Machine-learning estimates, not calculations

1. Rb2O(111) [Fm-3m] covered by BaWO4(001) [I41/a]: ML-r²SCAN+rVV10 ideal work of separation (W_sep) 0.4 J m-2
2. KErS2(10-14) [R-3m] covered by Ba2CaWO6(112) [I4/m]: ML-r²SCAN+rVV10 ideal work of separation (W_sep) 0.8 J m-2
3. Fm-3m Au(100) on Pm-3m SrHg(111): ML-r²SCAN+rVV10 ideal work of separation (W_sep) 2.1 J m-2
4. YGa2(10-11) [P6/mmm] covered by Mo(110) [Im-3m]: ML-r²SCAN+rVV10 ideal work of separation (W_sep) 3.3 J m-2
5. SnO2(110) [P42/mnm] covered by CaCl2(100) [Pnnm]: ML-r²SCAN+rVV10 ideal work of separation (W_sep) 1.2 J m-2
6. Fm-3m NaCl(100) on Fm-3m BaTe(100): ML-r²SCAN+rVV10 ideal work of separation (W_sep) 0.3 J m-2
7. Pd3P2S8(0001) [P-3m1] covered by Nb4O5(201) [P42/nmc]: ML-r²SCAN+rVV10 (remark: this method failed a lab check: work of separation) ideal work of separation (W_sep) 1.6 J m-2
8. P-31c Ti6O(10-10) on Pm-3m ErMg(111): ML-r²SCAN+rVV10 ideal work of separation (W_sep) 3.1 J m-2